Estimates, from a fitted model

For each compound: ML-estimated band gap [electronvolts]; ML-estimated average volume per atom [Å^3]
Sr2MgAs1.95Te0.05 is 1.63 28.5
LiBiOSe is 1.03 18.09
Ga0.8In1.2Te3 is 1.06 33.6
Cs2Te0.98Se0.02Cl6 is 2.79 31.5
KPrW2SeS5 is 1.17 23.0
CdIn4As4Se is 0.50 28.0
RbAgP2S6 is 2.58 24.5
KSrPSe4 is 2.76 29.7
Sr2NdNbO6 is 3.88 14.60
Tl5PrMo4O16 is 3.22 17.55
Tl4Zn2Ge7Te16Se is 0.83 31.3
Hf0.9Zr0.1Se2 is 1.12 24.9
KAl0.3Te1.7O6 is 2.10 14.08
BP0.1As0.9 is 1.82 13.51
NH8Zn0.99Co0.01C3PO6 is 4.83 9.21
Rb2SnBr5.79I0.21 is 2.62 34.6
SmFe2BrO4 is 1.70 14.74
Cs2.95Rb0.05LaF6 (space group Fm-3m) is 8.97 25.0
Sn3Ag8In2Mg3S16 is 2.02 23.4
TbSc5NiO10 is 3.71 11.41
Ca0.8Sr0.2AgSb is 0.60 25.3
Al2Sr2BaP4 is 1.82 25.5
FeSb2Te0.96Se0.04 is 0.32 24.0
CuI1.96Cl0.04 is 1.52 32.4